Estimates, from a fitted model

Columns: ML-estimated enthalpy of formation [eV per atom]; ML-estimated bulk modulus [GPa]; ML-estimated rigidity modulus [GPa]; ML-estimated Debye temperature θ_D [K]
SiSb2F12: -2.61 16.6 12.1 230
GeSO4: -1.54 20.9 16.0 290
indium dihydride (InH2): 0.23 15.8 10.1 200
Rb2OsF6: -2.49 24.5 12.2 200
Sc6Co6Te11: -0.90 59 34.7 250
AsSeF: -0.97 18.3 10.7 180
Na3S2F15: -2.28 12.3 6.0 220
Sr2NiIn6: -0.41 49.7 24.7 210
Cs4Lu3Te2Br21: -1.53 10.9 5.8 110
Mn4Ni3O17: -1.21 61 36.7 410
Ca3Mn(SeO3)4: -1.96 48.7 23.7 330
Sn2H3Br: -0.10 11.6 6.7 150
NaGaF4: -3.01 51 23.4 370
molybdenum tetraiodide (MoI4): -0.28 14.9 8.2 110
Ag3GdO3: -1.46 92 23.3 220
LiBrO3: -0.74 30.4 19.4 320
Al5Bi3O12 (space group #230): -2.59 123 74 470
Fe2PdS2O10: -1.48 53 31.2 380
RbCuSe2 (space group #122): -0.66 21.7 10.5 170
Al1.37TaCu0.63: -0.35 170 101 430
PrTeCl: -2.12 60 29.2 230
Sr3FeH8: -0.55 47.9 32.3 400
LaYb3Zn6Co13: -0.22 113 44.2 300
Cr2Ag2Se7: -0.40 57 20.7 200